Values estimated by a neural network for known or invented materials:

ML-r2SCAN gives amorphous CoMoP (atomic ratio Co:Mo:P = 74:7:19) (remark: a learned potential made the glass) a ρ of 8.4 g/cm3.

ML-r2SCAN gives Hf2Zr3Ta2Nb3Sn5 (R3m, no. 160) a B_0 of 138 GPa.

ML-r2SCAN gives Ca4Lu3TlO10 (Pna21, no. 33) a B_0 of 119 GPa.

ML-r2SCAN with hybrid band edges gives amorphous Ba0.8B0.2O1.1 on Si3Ge (remark: a learned potential made the glass; this method failed a lab check) a CBO (Ba0.8B0.2O1.1 relative to Si3Ge) of 1.3 eV.

ML-r2SCAN and HSE06 gives Ca2AgTeO6 (I4/m, no. 87) an ε(0) of 15.

ML-RPBE predicts that the ZrTaAlC (10-10) surface (P63mc, no. 186) has an adsorption energy of OOH calculated with the RPBE functional of 2.0 eV.

ML-HSE06 predicts that Li on Ca's site in CaGe4O9 (C2) (remark: further charges may be stable) has a (0/−) thermodynamic transition level above the valence band edge of 1.0 eV.

ML-HSE06 + spin-orbit coupling gives In0.4375Al0.5625As0.375Sb0.625/In0.3125Al0.6875Sb on In0.6875Al0.3125Sb(001) (remark: this method failed a lab check) an E_v(In0.4375Al0.5625As0.375Sb0.625) - E_v(In0.3125Al0.6875Sb) of 0.0 eV.